Crystal; Symmetry; Functional; Valence-band hole effective mass [m_0]
C23H32O6; P1; ML-r2SCAN+rVV10; 15.6